# ML estimates for known or invented materials

We ran ML-r2SCAN+rVV10 on K2 Li1 S4 V1 (Fddd, orthorhombic) (temperature: 300 K) and found that its κ_lat without phonon-isotope scattering is 0.62 W/m-K.
When Ca2 S4 Zr1 (Pbam, orthorhombic) (temperature: 300 K) is calculated with ML-r2SCAN+rVV10, the κ_lat without phonon-isotope scattering is 2.82 W/m-K.
When Cs1 N2 V1 (Fd-3m, cubic) (temperature: 300) is calculated with ML-r²SCAN, the κL (avg., isotopically pure, 300 K, r2SCAN-BTE) is 8.0 W/m-K.
When Au2 O6 Sr3 (R-3c, rhombohedral) is calculated with ML-r²SCAN, the κL (avg., isotopically pure, 300 K, r2SCAN-BTE) is 3.7 W/m-K.
When Al1 Ca1 Ga1 Se2 Te2 (P1, triclinic) (temperature: 300 K) is calculated with ML-r2SCAN+rVV10, the κ_lat without phonon-isotope scattering is 0.85 W/m-K.
When Al1 As1 Te2 (P21, monoclinic) (temperature: 300) is calculated with ML-r²SCAN, the κL (avg., isotopically pure, 300 K, r2SCAN-BTE) is 2.43 W/m-K.
We ran ML-r²SCAN on B1 Cs1 O4 Ti1 (P63mc, hexagonal) (temperature: 300) and found that its κL (avg., isotopically pure, 300 K, r2SCAN-BTE) is 1.87 W/m-K.
When Ba2 Ca1 O1 Se2 (R3c, rhombohedral) (temperature: 300 K) is calculated with ML-r²SCAN, the κ_lat without phonon-isotope scattering is 2.10 W/m-K.
We ran ML-r²SCAN on Ca3 Cd2 P6 Sr4 (P-3m1, trigonal) (temperature: 300 K) and found that its κ_lat without phonon-isotope scattering is 1.88 W/m-K.
We ran ML-r²SCAN on Ac2 Bi1 K3 Se6 (C2/m, monoclinic) (temperature: 300 K) and found that its κ_lat without phonon-isotope scattering is 1.32 W/m-K.
When Cu13 O7 (P2/c, monoclinic) (temperature: 300 K) is calculated with ML-r2SCAN+U, the κ_lat without phonon-isotope scattering is 1.34 W/m-K.
When Ba3 H9 La1 (P3m1, trigonal) is calculated with ML-r²SCAN, the κL (avg., isotopically pure, 300 K, r2SCAN-BTE) is 4.5 W/m-K.
We ran ML-r2SCAN+rVV10 on Bi1 Br1 Mg1 S2 (C2/m, monoclinic) (temperature: 300 K) and found that its κ_lat without phonon-isotope scattering is 1.67 W/m-K.
When Al1 Be1 Ga1 Se4 (R-3, rhombohedral) is calculated with ML-r²SCAN, the κL (avg., isotopically pure, 300 K, r2SCAN-BTE) is 9.0 W/m-K.
When ZrSO4·Mg2O (P-1, triclinic) (temperature: 300 K) is calculated with ML-r²SCAN, the κ_lat without phonon-isotope scattering is 5.3 W/m-K.
We ran ML-r2SCAN+rVV10 on Al1 Ca2 S5 Sc1 (Cmc21, orthorhombic) (temperature: 300 K) and found that its κ_lat without phonon-isotope scattering is 2.23 W/m-K.